# Properties predicted by machine learning for possibly hypothetical materials

With ML-r2SCAN, we obtain for Pd5In3 on InAlAs2(110) an interface energy of 0.70 J/m². Calculations on a ScRh contact on BeTe(001) with ML-r2SCAN yield an interface energy of 0.56 J/m². With ML-r2SCAN, we obtain for a Pd2Si contact on InP(110) an interface energy of 0.87 J/m². With ML-r2SCAN, we obtain for a V3Si contact on c-BN(110) an interface energy of 3.41 J/m². With ML-r2SCAN, we obtain for a BaGe6 contact on Ge(111) an interface energy of 0.10 J/m². With ML-r2SCAN, we obtain for an In contact on Cd2SeTe(110) an interface energy of 0.05 J/m². With ML-r2SCAN, we obtain for a RhAs contact on GaN(10-10) an interface energy of 1.64 J/m². With ML-r2SCAN, we obtain for a HfC contact on Ga2AsSb(110) an interface energy of 0.85 J/m². Calculations on a Ni2Si contact on N-terminated diamond(001) with ML-r2SCAN yield an interface energy of 3.58 J/m². With ML-r2SCAN, we obtain for Ir2P on AlSb(001) an interface energy of 0.25 J/m². Calculations on VB on Si(111), with segregated Zr with ML-r2SCAN yield an interface energy of 1.40 J/m². Calculations on a ScCu2Ga contact on H-terminated diamond(001) with ML-r2SCAN yield an interface energy of 1.36 J/m².